crystal  symmetry  functional  threshold energy for direct absorption of 10 per micrometer [eV]
F₁₀GaHfNaPd  Imma  ML-r2SCAN shifted to the HSE06 gap  5.54
Al₄MgO₁₆SbSi₃Tl  P1̄  ML-r2SCAN shifted to the HSE06 gap  5.87
Na₂O₇Ta₂Te  C2/m  ML-r2SCAN+rVV10 shifted to the HSE06 gap  3.88
B₄In₅IrO₁₇Zn₂  P1̄  ML-r2SCAN shifted to the HSE06 gap  5.00
Ca3PbS4  C2/m  ML-r2SCAN shifted to the HSE06 gap  3.69
Cl₃H₉N₂O₁₂Zn  P1̄  ML-r2SCAN+rVV10 shifted to the HSE06 gap  6.74
Ca₃H₁₃Rb₂Ta  C2/c  ML-r2SCAN shifted to the HSE06 gap  4.24
Sr2HfS4  Pbam  ML-r2SCAN shifted to the HSE06 gap  3.60
BrCs₂KO  P4/mmm  ML-r2SCAN+rVV10 shifted to the HSE06 gap  4.34
BFSe  P2₁/m  ML-r2SCAN+rVV10 shifted to the HSE06 gap  4.38
Mn4Zn3AgB2F26  C2/m  ML-r2SCAN+U shifted to the HSE06 gap  2.90
F₅HoRa  C2/c  ML-r2SCAN shifted to the HSE06 gap  10.02
AgAs₁₄O₅₀Te₂Ti₄  C2/c  ML-r2SCAN shifted to the HSE06 gap  3.06
Mn₂O₆SiSn  Pm  ML-r2SCAN+U shifted to the HSE06 gap  5.11
B₂O₆SnSr  R3̄  ML-r2SCAN+U shifted to the HSE06 gap  6.69
Lu₄O₅S₅Zr₂  Pnma  ML-r2SCAN shifted to the HSE06 gap  3.83